crystal & method & remark & hole barrier from the first layer into the second [eV] \\
\hline
In$_{0.25}$Al$_{0.75}$P/In$_{0.25}$Al$_{0.6875}$Ga$_{0.0625}$As heterostructure on a (001) Al$_{0.375}$Ga$_{0.625}$P substrate & ML-HSE06+SOC & this method failed a lab check & -0.73 \\
AlAs0.625P0.375/ZnSe on GaAs0.1875P0.8125(001) & ML-HSE06+SOC & this method failed a lab check & 0.25 \\